Estimates, from a fitted model

Columns: ML-estimated static dielectric constant ε_s; ML-estimated high-frequency dielectric constant; ML-estimated thermal conductivity κ [W/(cm K)]
BiAsSSe₂ is 86, 17.6, 0.0071
Y₄ZrTaFeO₁₂ is 23.7, 4.40, 0.0223
Fe₀.₈₇Co₀.₁₃O is 18.9, 5.9, 0.0352
Ca2TiSiO5.4S0.6 is 32.9, 4.12, 0.0282
KV₃Te₂O₁₂ is 24.1, 4.68, 0.0147
GdIn₃(BO₃)₄ is 11.6, 3.34, 0.0451
Na₃Tm₂LaZr₂O₁₀ is 19.1, 3.57, 0.0162
Mg₂Bi₂O₅ is 23.5, 4.68, 0.0245
BiFe₂NdO₆ is 39.6, 6.2, 0.0280
CrCO₄ is 7.5, 4.26, 0.063
Ca₃MgTe₄ is 12.3, 6.2, 0.0226
SrMo2O7 is 8.9, 3.56, 0.0224
CaK₂O₁₂V₄ is 8.7, 3.24, 0.0184
BCNa (P6₃/mmc) is 13.2, 9.1, 0.359
ClBr is 4.03, 4.34, 0.0124
Cr₂(SO₄)(WO₃)₂ is 9.9, 4.02, 0.0291